Values estimated by a neural network (not simulated directly):

ML-DFT (r2SCAN) gives tetragonal Ca2IrSn8 [P4/mmm, #123] (remark: probably metallic, and in good metals electrons carry most of the heat) a minimum lattice thermal conductivity of 0.494 W m-1 K-1.

ML-r²SCAN+rVV10 gives YMgNi2 [R-3m] (remark: probably metallic, and in good metals electrons carry most of the heat) a minimum lattice thermal conductivity of 0.84 W m-1 K-1.

ML-r²SCAN+rVV10 predicts that C8H15VBr4O8P2 [P-1] has a minimum lattice thermal conductivity of 0.724 W m-1 K-1.

ML-DFT (r2SCAN) gives Eu2Pd5B4 [P-1] (remark: probably metallic, and in good metals electrons carry most of the heat) a minimum lattice thermal conductivity of 0.87 W m-1 K-1.

ML-DFT (r2SCAN) predicts that trigonal Th3Ta2NbAl3C3 [P3m1, #156] (remark: probably metallic, and in good metals electrons carry most of the heat) has a minimum lattice thermal conductivity of 0.84 W m-1 K-1.

ML-r²SCAN+U gives orthorhombic Mg2CrReNi4O12 [Amm2, #38] (remark: probably metallic, and in good metals electrons carry most of the heat) a minimum lattice thermal conductivity of 1.54 W m-1 K-1.

ML-r²SCAN+rVV10 gives tetragonal Sc5SbTe4 [I4/m, #87] (remark: probably metallic, and in good metals electrons carry most of the heat) a minimum lattice thermal conductivity of 0.611 W m-1 K-1.

ML-DFT (r2SCAN) predicts that tetragonal CsMgMnSb2 [P42/mmc, #131] (remark: probably metallic, and in good metals electrons carry most of the heat) has a minimum lattice thermal conductivity of 0.363 W m-1 K-1.

ML-DFT (r2SCAN) predicts that cubic TbMgNi4 [F-43m, #216] (remark: probably metallic, and in good metals electrons carry most of the heat) has a minimum lattice thermal conductivity of 1.02 W m-1 K-1.

ML-DFT (r2SCAN) gives orthorhombic NbFeZnGe [Imm2, #44] (remark: probably metallic, and in good metals electrons carry most of the heat) a minimum lattice thermal conductivity of 1.06 W m-1 K-1.

ML-DFT (r2SCAN) predicts that monoclinic La2IrO4Se [Cm, #8] has a minimum lattice thermal conductivity of 0.782 W m-1 K-1.

ML-DFT (r2SCAN) predicts that orthorhombic Hf11Sc3H2C3N [Pmn21, #31] (remark: probably metallic, and in good metals electrons carry most of the heat) has a minimum lattice thermal conductivity of 0.85 W m-1 K-1.

ML-DFT (r2SCAN) gives monoclinic La2Co2In2C [C2/m, #12] (remark: probably metallic, and in good metals electrons carry most of the heat) a minimum lattice thermal conductivity of 0.557 W m-1 K-1.

ML-DFT (r2SCAN) predicts that orthorhombic MnPt3Cu [Cmcm, #63] (remark: probably metallic, and in good metals electrons carry most of the heat) has a minimum lattice thermal conductivity of 0.806 W m-1 K-1.

ML-r²SCAN+rVV10 gives hexagonal Cs3OsN3 [P63/m, #176] a minimum lattice thermal conductivity of 0.322 W m-1 K-1.

ML-DFT (r2SCAN) gives orthorhombic ZrPtAu [Cmcm, #63] (remark: probably metallic, and in good metals electrons carry most of the heat) a minimum lattice thermal conductivity of 0.686 W m-1 K-1.

ML-DFT (r2SCAN) predicts that tetragonal YSc10Sn5Rh12 [P4/mbm, #127] (remark: probably metallic, and in good metals electrons carry most of the heat) has a minimum lattice thermal conductivity of 0.84 W m-1 K-1.

ML-DFT (r2SCAN) predicts that Cs3SiF7 [P4/mbm] has a minimum lattice thermal conductivity of 0.500 W m-1 K-1.

ML-DFT (r2SCAN) predicts that tetragonal SrRh2Sn2 [P4/nmm, #129] (remark: probably metallic, and in good metals electrons carry most of the heat) has a minimum lattice thermal conductivity of 0.565 W m-1 K-1.

ML-DFT (r2SCAN) predicts that CaSc2O4 [Cmcm] has a minimum lattice thermal conductivity of 1.94 W m-1 K-1.

ML-DFT (r2SCAN) predicts that orthorhombic BiGaO3 [Pnma, #62] has a minimum lattice thermal conductivity of 1.20 W m-1 K-1.

ML-DFT (r2SCAN) predicts that rhombohedral SrAg2Al2 [R32, #155] (remark: probably metallic, and in good metals electrons carry most of the heat) has a minimum lattice thermal conductivity of 0.580 W m-1 K-1.

ML-r²SCAN+rVV10 gives hexagonal Y14AgSn4Te12 [P63mc, #186] (remark: probably metallic, and in good metals electrons carry most of the heat) a minimum lattice thermal conductivity of 0.507 W m-1 K-1.

ML-DFT (r2SCAN) gives monoclinic Y6CHg2N3 [C2/m, #12] (remark: probably metallic, and in good metals electrons carry most of the heat) a minimum lattice thermal conductivity of 0.829 W m-1 K-1.